# Approximate values from a learned model for materials that may not exist

[ML-r2SCAN+rVV10] Zr₃FSn₃Bi₂ (space group P-62m, hexagonal): interband ε2 (0.5 eV) = 57
[ML-r²SCAN] LaSbBN (space group P4/nmm, tetragonal): interband ε2 (0.5 eV) = 2.9
[ML-r²SCAN] Sr₆TaPd (space group P-31c, trigonal): interband ε2 (0.5 eV) = 58
[ML-r²SCAN] Pm₃Ti₃VSi₂Au₅ (space group P-3m1, trigonal): interband ε2 (0.5 eV) = 50
[ML-r²SCAN] TiMo5Cr4 (space group I222): interband ε2 (0.5 eV) = 80
[ML-r²SCAN] GaNi₈Pd₃ (space group C2/m, monoclinic): interband ε2 (0.5 eV) = 107
[ML-r²SCAN] Y2Pd3Cu4 (space group C2/m): interband ε2 (0.5 eV) = 68
[ML-r²SCAN] Ti3HfPt2 (space group Pmc21): interband ε2 (0.5 eV) = 49
[ML-r²SCAN] Rh3Si2 (space group Fdd2): interband ε2 (0.5 eV) = 52
[ML-r²SCAN] SmZnIn (space group P-62m, hexagonal): interband ε2 (0.5 eV) = 35
[ML-r²SCAN] SrMg₂Zn₃ (space group Cmcm, orthorhombic): interband ε2 (0.5 eV) = 86
[ML-r²SCAN] Ta₂TcZr (space group Cm, monoclinic): interband ε2 (0.5 eV) = 76